- BaCuLuS3(110) (space group #63), from the bulk band edges: ML-HSE06 ionization potential 4.91 eV
- BeFe2Ir7Mg28Pt27 (space group #139): ML-r²SCAN estimated energy gap 0.00 eV
- Hf2CuNSe (space group P4/mmm): ML-r²SCAN estimated energy gap 0.00 eV
- iridium (space group #225), single zinc impurity atom: ML-r²SCAN dissolution energy from the elemental solute -0.20 eV
- As8GaIn7 (space group #216), Ga–In exchange defect, charge: 0: ML-r²SCAN+rVV10 formation energy of a close antisite pair -0.17 eV
- non-crystalline Ga6Si7Sb87: ML-r²SCAN+D3 (remark: a learned potential made the glass) estimated bandgap energy with band tails omitted 1.10 eV
- GeMo2S2Se4 (space group #164): ML-HSE06+D3 estimated energy gap 0.51 eV
- R-3m NaN3(01-12) on top of P4_2/mnm SnO2(101), lattice match 3: ML-r²SCAN+rVV10 with HSE06 band edges VBO (NaN3 relative to SnO2) 0.83 eV